These calculated values have been blurred a little, so none is exact.

According to approximate HSE06, the ΔE_seg (In0.5Al0.5As bulk → interface) for Si_Al or Si_In at the In0.5Al0.5As/InP(001) interface (1.43×10¹⁴ per cm²) equals -0.3 eV.
If approximate PBE0 is used for a complex of substitutional Al on the Y site and substitutional F on the O site (Al_Y–F_O) in bixbyite Y2O3, the resulting pairing energy (> 0 is attractive) for (Al_Y-F_O)⁻ formed from Al_Y⁰ + F_O⁻ is about 0.39 eV.
The approximate PBE0 value of the pairing energy (> 0 is attractive) for (N_O-V_Sc)⁴⁺ formed from N_O⁴⁺ + V_Sc⁰ for N on O's site next to a vacancy of Sc in cubic Sc2O3 (Ia-3) is 5.13 eV.
The table lists the approximate HSE06+SOC band offset VBM(Si0.5Ge0.5) − VBM(Si0.875Sn0.125) for the junction between Si0.5Ge0.5 and Si0.875Sn0.125, coherently strained to (001)-oriented Si0.125Ge0.875 as 0.46 eV.
With exchange and correlation described by approximate HSE06, the migration barrier in the (0 0 1) plane for Li migration by the interstitial mechanism in WS2 (P63/mmc, bulk 2H, charge +1) is 0.3 eV.
The value we adopt for the approximate r2SCAN ε(2+/0) − E_v of a complex of substitutional Si on the Y site and a H interstitial (Si_Y–H_i) in cubic Y2O3 (Ia-3) is about 2.5 eV.
In approximate r2SCAN+rVV10 with HSE06 band edges, the band offset CBM(SnSe2) − CBM(OsP2) associated with SnSe2(0001) (P-3m1)/OsP2(010) (Pnnm) is 0.18 eV.
With exchange and correlation described by approximate r2SCAN+rVV10, the work of separation for YAg(111) (Pm-3m) on a SmSI(0001) (R-3m) substrate (remark: this method failed a lab check: work of separation) is about 0.60 J m-2.
Approximate r2SCAN | diffusion of the Ga_Co-V_Co complex in hcp Co | 3D migration energy barrier E_m | about 1.12 eV
Based on approximate r2SCAN, the 3D migration energy barrier E_m for diffusion of the Mo_Ag-V_Ag complex in fcc Ag is estimated at 0.90 eV.
Note that the approximate HSE06 E_c − ε(4+/2+) for a complex of substitutional S on the N site and a native N interstitial (S_N–N_i) in 2H-AlN (remark: S_N–N_i(+4) has rearranged away from the named sites; S_N–N_i(+4) may not be converged; the host may rearrange around S_N–N_i(+2)) is about 5.3 eV.
Note that the approximate r2SCAN+rVV10 with HSE06 band edges band offset VBM(CeO2) − VBM(Cu2CdSiSe4) for CeO2(111) (Fm-3m)/Cu2CdSiSe4(010) (Pmn2_1) is about -2.24 eV.
The table lists the approximate r2SCAN work of separation with slabs frozen at the interface geometry for Tc3Mo/a-Al2O3 (remark: a learned potential made the glass) as about 2.16 J m-2.
For a system consisting of Al_i diffusion in α-quartz GeO2 (charge state +3), the approximate r2SCAN migration energy along [0 0 1] is about 0.2 eV.
For the lowest energy found at a separation of 4.36 Å relative to the nearest-neighbor pair (charge state +3) for N on C's site next to O on C's site in 3C-SiC (F-43m), the approximate r2SCAN value is about -0.28 eV.
In approximate r2SCAN+rVV10 with HSE06 band edges, the band offset VBM(HfO2) − VBM(RhF3) associated with HfO2(110) (Fm-3m)/RhF3(10-14) (R-3c) is about 0.10 eV.
